compound, method, remark, electron injection barrier [eV]
"interface between TiH2 and Si (001), with interfacial Ge", ML-r2SCAN with HSE06 band edges, this method failed a lab check, 0.3